Estimated by a model fitted to DFT

{"formula": "monoclinic HfO2", "sg": "P21/c", "case": "Fe_i defect and Mo substituting for Hf side by side", "xc": "estimated HSE06", "binding energy at E_F = the conduction band's bottom [eV]": 0.6}
{"formula": "HfZrO4", "sg": "Pc", "case": "La in place of one Zr atom paired with a Cr interstitial, an ordered alloy", "xc": "estimated HSE06", "binding energy (Fermi level at the conduction band's bottom) [eV]": 0.1}
{"formula": "CuAu-I ordered InGaAs2", "sg": "P-4m2", "case": "Mo on Ga's site next to interstitial O, an ordered alloy", "xc": "estimated HSE06", "Fermi-level-dependent binding energy at mid-gap [eV]": 0.16}
{"formula": "zinc-blende AlAs", "case": "In on Al's site next to interstitial N", "xc": "surrogate HSE06", "binding energy (positive if they attract) (Fermi level at the valence band's top) [eV]": 0.09}
{"formula": "2H-MoS2", "sg": "P63/mmc", "case": "first-neighbour pair formed by a single In atom replacing Mo and N at a site normally held by S", "xc": "ML-predicted HSE06", "binding energy when E_F lies at mid-gap [eV]": -0.3}
{"formula": "cubic CaF2", "case": "substitutional K on the Ca site directly beside a single C atom replacing F", "xc": "estimated HSE06", "binding energy for C_F(-1) + K_Ca(-1) → C_F–K_Ca(-2) [eV]": -0.24}
{"formula": "wurtzite ZnO", "sg": "P63mc", "case": "nearest-neighbour configuration of the Ag_Zn substitutional defect and Sr substituting for Zn", "xc": "ML-HSE06", "fixed-charge binding energy for Ag_Zn(+1) + Sr_Zn(0) → Ag_Zn–Sr_Zn(+1) [eV]": 0.09}
{"formula": "wurtzite AlN", "sg": "P63mc", "case": "As at an Al site next to interstitial Cl", "xc": "ML-HSE06", "binding energy for As_Al(0) + Cl_i(0) → As_Al–Cl_i(0) [eV]": 1.46}
{"formula": "4H-SiC", "case": "complex of the F_Si substitutional defect and La substituting for Si at nearest-neighbour separation", "xc": "surrogate HSE06", "charge-conserving binding energy for F_Si(-1) + La_Si(-1) → F_Si–La_Si(-2) [eV]": 1.6}
{"formula": "zinc-blende InP", "case": "Hf in place of one In atom next to a Se atom occupying a P site", "xc": "ML-HSE06", "binding energy of the +2 complex [eV]": -0.44}
{"formula": "cubic diamond (C)", "case": "single Zn atom replacing C immediately neighbouring P substituting for C", "xc": "ML-HSE06", "pair binding energy at total charge +1 [eV]": 1.09}
{"formula": "ZnTe", "sg": "F-43m", "case": "Al at a site normally held by Zn and a single Hf atom replacing Zn on neighbouring sites", "xc": "ML-predicted HSE06", "fixed-charge binding energy (q = +3) [eV]": -0.52}